ML-DFT-r2SCAN predicts that a neutral vacancy on the O sublattice in cubic LiTa3O8 (space group Pm-3m) (O-rich) has a defect formation enthalpy ΔHf of 5.52 eV.
ML-r²SCAN+rVV10 gives monoclinic C10H12La2O16 (space group P21/c) a hole effective mass mp* of 8.6 m_0.
ML-HSE06 with spin–orbit coupling predicts that the junction between Ge0.53125Si0.46875 and Si on Ge(110) (remark: this method failed a lab check) has a valence band step from the second layer to the first layer of 0.28 eV.
ML-r²SCAN with HSE06 band edges gives N on S's site in H24C21S4O6 (space group Imma) (remark: further charges may be stable) a (0/1-) defect level above the top of the valence band of 1.78 eV.
ML-DFT-r2SCAN predicts that P in Al at 650 K has a grain boundary segregation free energy of -0.58 eV.
ML-DFT-HSE06 predicts that triclinic KHS4 (space group P1) has an estimated VBM–CBM gap of 2.83 eV.
ML-r²SCAN+U gives orthorhombic Cu3GeBi2NbO11 (space group C2221) an incompressibility of 137 GPa.
ML-DFT-r2SCAN gives rhombohedral Rb2Au (space group R-3m) an incompressibility of 8.0 GPa.